Q: What does ML-r2SCAN meta-GGA give for glassy MgSiAlOx (Mg:Si:Al = 56:29:15) (remark: a learned potential made the glass)?
A: The formation energy is -2.95 eV/atom.

Task: estimate the ML-r2SCAN+D3 result for glassy Sb–Se (19 at.% Sb and 81 at.% Se) (remark: a learned potential made the glass).
Answer: formation energy -0.01 eV/atom

Q: What does ML-r2SCAN meta-GGA give for amorphous Si56Al25Ta12Sc7 oxynitride with 6% N (remark: a learned potential made the glass)?
A: The formation energy is -2.87 eV/atom.

Task: estimate the ML-r2SCAN+D3 result for glassy Si–As–Te–S (5 at.% Si, 37 at.% As, 43 at.% Te and 15 at.% S) (remark: a learned potential made the glass).
Answer: formation energy 0.03 eV/atom